A fitted model's guesses for known or invented materials

InF₃ in #167, Mn on the In site by ML-HSE06 (remark: further charges may be stable) => transition level above valence band (0/-1) 4.27 eV
Be₂C in #194 by ML-r²SCAN, averaged at 300 K, over all directions => mean hole mass 0.49 mₑ
interface between a-TiO₁.₇₁N₀.₁₉ and InAs by ML-r²SCAN with hybrid band edges (remark: a learned potential made the glass; this method failed a lab check) => electron barrier 1.76 eV
AgCaP in #11 by ML-r2SCAN => shear modulus 41.4 GPa
SrV₃O in #221 by ML-r2SCAN => resistivity at 300 K 45.7 μΩ cm
Cmcm InPO4(010) on I-42d CuInSe2(101) by ML-r²SCAN+rVV10 with HSE06 band edges => valence offset (film less substrate) -2.91 eV
amorphous 44.9Ta₂O₅·44.9HfO₂·10.1ZrO₂ by ML-r²SCAN+rVV10 (remark: a learned potential made the glass) => formation energy -3.27 eV/atom
IrRhTe₄ (20-1) surface in #10 by ML-RPBE => adsorption energy of OH by RPBE 0.66 eV
SnRuTe in P21/c, at 300 K by ML-r²SCAN+rVV10 => isotopically pure lattice thermal conductivity 11.3 W/(m K)
V₃Pd/GaSb (001) Schottky junction by ML-r²SCAN with HSE06 band edges (remark: this method failed a lab check) => electron barrier 0.46 eV
Y₃Si₅/AlGaN₂ (10-10) Schottky junction by ML-r²SCAN with HSE06 band edges (remark: this method failed a lab check) => electron barrier 1.54 eV
KTaO3/LaScO3 on PbZr0.5Hf0.5O3(001) by an ML model of a dielectric-dependent hybrid + SOC (remark: this method failed a lab check) => hole barrier from the first layer into the second 0.17 eV